Surrogate-model predictions (not simulated directly)

1. Cd0.4375Mg0.5625Se0.625Te0.375/GaAs0.3125Sb0.6875 heterojunction on GaSb(001): ML-HSE06 + SOC (remark: this method failed a lab check) VBM of Cd0.4375Mg0.5625Se0.625Te0.375 relative to GaAs0.3125Sb0.6875 -1.33 eV
2. Pd in Fm-3m, (111) surface: an ML model of the study of adsorption in HSE06+D4 (starting from r2SCAN+rVV10's structures) HSE06-D4 adsorption energy of CO -2.15 eV